Machine-learning estimates for possibly hypothetical materials (not simulated directly)

Formula, Theory, Remark, Density [g/cm³]
amorphous Si89Ti11 oxide, ML-r2SCAN+rVV10, a learned potential made the glass, 2.3